The following values are all machine-learning estimates of the named functional's results, rather than calculations or measurements. Some random noise has been added.

For the relaxed separation work (lower of the values for leaving the impurity on the film or on the substrate) for the Sn(100)/fluorite-type CoSi2(110) boundary decorated with F at an areal density of 10.0 nm^-2 (remark: not checked against measurements), the ML-r2SCAN value is 0.05 J/m².
According to ML-HSE06, the binding energy (neutral pair relative to its separate neutral parts, positive if bound) for the first-neighbour pair formed by Pt on the Sr sublattice and the Pt interstitial in tetragonal SrTiO3 equals 2.13 eV.
Modelling Pb(111) deposited over 8.3 Mg atoms per square nanometre on TaN(10-10) (tungsten carbide structure) (remark: this method has passed no lab check, and failed one on pairs that react) with ML-r2SCAN+rVV10, one finds that the relaxed interfacial work of separation is 1.4 J/m2.
The predicted relaxed separation work (lower of the values for leaving the impurity on the film or on the substrate) for the Fe(110)/rock salt-type NaCl(110) boundary decorated with 3.0 atoms/nm² of N (remark: this method failed a lab check: a work of adhesion's change between two substrates), using ML-r2SCAN+rVV10, is about 0.8 J/m².
For Fe(110)/Al-ended LiAlO2(101) (γ-LiAlO2 structure) with 1.3e15 H atoms per square centimetre between film and substrate (remark: this method failed a lab check: a work of adhesion's change between two substrates), the relaxed separation work expected from ML-r2SCAN+rVV10 is 0.91 J/m².
What does ML-r2SCAN+rVV10 give for the relaxed work of separation (cost per unit area of detaching the film, with the impurity on the more favourable face) of an interface holding 6.6 N atoms per square nanometre between Zn(0001) and Ti-ended Ti5Si3(10-11) (Mn5Si3 structure) (remark: this method has passed no lab check, and failed one on pairs that react)? about 1.2 J/m².
[ML-r2SCAN] The segregation energy per atom (most stable interface position minus a position inside the semiconductor) for an interface between Pd2As and Si(001) containing a single N atom replacing Si (remark: an idealized interface) is about -2.6 eV.
For the interface between Fe(110) and NiGe(210) (MnP structure) containing 9.0e14 H atoms per square centimetre (remark: not checked against measurements), the interfacial work of separation expected from ML-r2SCAN is 2.1 J/m2.
With exchange and correlation described by ML-HSE06, the binding energy (separated minus paired, all defects neutral) for Pt at an interstitial site directly beside interstitial Pd in SnO2 is 1.8 eV.
System: Rh(111) on CuAl2-type Ni2B(101) with Cl at an areal density of 13.4 nm^-2 trapped beneath the film (remark: this method has passed no lab check, and failed one on pairs that react); functional: ML-r2SCAN+rVV10; interfacial work of separation: about 2.0 J/m².
In this work, the relaxed interfacial work of separation for the Bi(0001)/Sc-ended ScB2(0001) (aluminium diboride structure) stack with 3/4 ML of F between the layers (remark: this method has passed no lab check, and failed one on pairs that react) at the ML-r2SCAN+rVV10 level is 0.5 J/m².
[ML-HSE06] The binding energy (drop in energy from two distant neutral defects to one neutral pair) for a pair of adjacent defects in BN (P63/mmc) comprising the W_i defect and the Mn_B substitutional defect is 1.3 eV.
Density functional theory with ML-HSE06 puts the defect-pair binding energy for SiGe, ordered as zinc blende (the real alloy is random) with the Cr_i defect sitting right next to interstitial Pd (remark: all defects neutral) at 1.40 eV.
